Predictions of a model fitted to DFT for materials that may not exist (not simulated directly).

[ML-r²SCAN+U] Rb2WF6 (I4/mmm): estimated band-gap energy = 2.34 eV
[ML-r²SCAN+rVV10 with HSE06 band edges] Ni(111)/monolayer ZrS2 junction (remark: this method failed a lab check): barrier height Φ_Bn = 0.47 eV
[ML-DFT (r2SCAN)] AgScHfO4 (Pmc21): static ε_r = 20.8
[ML-hybrid DFT (HSE06)] C12H8TiN4 (C2/c): estimated band-gap energy = 2.65 eV
[ML-DFT (r2SCAN)] melt-quenched amorphous Sr0.45Si0.29Al0.26O1.42 (remark: a learned potential made the glass): estimated gap with tail states = 4.08 eV
[ML-DFT (r2SCAN)] As2MgPt3Ga4 (P-4m2): estimated band-gap energy = 0.00 eV
[ML-DFT (r2SCAN)] CoV2N3 (Amm2): free-carrier plasma frequency = 1.63 eV
[ML-DFT (r2SCAN)] Sr2GaNbO6 (Fm-3m): electronic contribution to the dielectric constant = 4.41
[ML-r²SCAN+rVV10 with HSE06 band edges] monoclinic XeF4(10-2)/Sr4In6O13(100) (I-43m) interface: valence band offset of XeF4 with respect to Sr4In6O13 = -1.81 eV
[ML-hybrid DFT (HSE06)] PbIn2Cl4 (Pbam): estimated band-gap energy = 2.68 eV
[ML-r²SCAN and r²SCAN+rVV10] BaCa4YBiSe8 (C2/m): electronic contribution to the dielectric constant = 6.05
[ML-DFT (r2SCAN)] Ba2CaTeO6 (P21/c), (1 0 -1) face, from the bulk band edges: valence band maximum below the vacuum level = 6.09 eV
[ML-HSE06 with spin–orbit coupling] GaAs/InP0.875As0.125 heterojunction on GaAs(001) (remark: this method failed a lab check): valence band offset of GaAs with respect to InAs0.125P0.875 = 0.18 eV
[ML-DFT (r2SCAN)] YIrLi (P-62m), (10-10) face: WF = 2.89 eV
[ML-r²SCAN+rVV10 with HSE06 band edges] Ni(111) on TiO2-ended BaTiO3(001) (cubic perovskite structure): barrier height Φ_Bn = 0.14 eV
[ML-DFT (r2SCAN)] (Al,Ga)O_x-inserted amorphous SiO2/HfO2 (inserted cations: 50% Al, 50% Ga) (remark: a learned potential made the glass; this method failed a lab check; the HfO2 is largely crystalline): change in threshold voltage = 0.166 V
[ML-DFT (r2SCAN)] sodium thioarsenite (Na3AsS3) (P213) (remark: without LO-TO splitting): highest Γ-point phonon frequency = 364 cm-1
[ML-DFT (r2SCAN)] Li3LaSe3 (R-3): hole eff. mass = 1.39 mₑ
[ML-DFT (r2SCAN)] SrAuCd (Pnma), neutral strontium-site vacancy (VSr), strontium-rich environment: energy of formation = 2.52 eV
[ML-r²SCAN+rVV10] KAuBiBr (P-3m1), (01-12) face: surface energy per unit area = 0.33 J/m2
[ML-r²SCAN+rVV10] La3AlS6 (Cmc21), at 300 K: lattice thermal conductivity without isotope scattering = 2.94 W/mK
[ML-r²SCAN+rVV10] P8H10Mn3N8O10 (P21/c): electron effective mass m* = 5.1 mₑ
[ML-DFT (r2SCAN)] RhIr2Ga3 (P4/mmm): free-carrier plasma frequency = 4.72 eV
[ML-DFT (r2SCAN)] Hf5PN4 (P4/nmm), (001) surface: WF = 2.95 eV